{"formula": "amorphous Zn53Si26Ga16In5 oxide", "xc": "ML-r2SCAN+rVV10", "remark": "a learned potential made the glass", "Young's modulus E [GPa]": 87}